Estimated by a model fitted to DFT

HfO2 (Pca21), interstitial Fe next to interstitial H; estimated HSE06 hybrid DFT; association energy (energy cost of separating the pair) for Fe_i[+] + H_i[+] → (Fe_i-H_i)[2+] -0.12 eV
4H-SiC (P63mc), complex of a Sc substitutional on C and a vanadium substitutional on Si; surrogate HSE06 hybrid DFT; association energy (energy cost of separating the pair) for Sc_C[2+] + vanadium_Si[+] → (Sc_C-vanadium_Si)[3+] 0.62 eV
wurtzite GaN (P63mc), Sc-Ta pair (Sc_Ga–Ta_Ga); surrogate HSE06 hybrid DFT; association energy (energy cost of separating the pair) for neutral defects 0.28 eV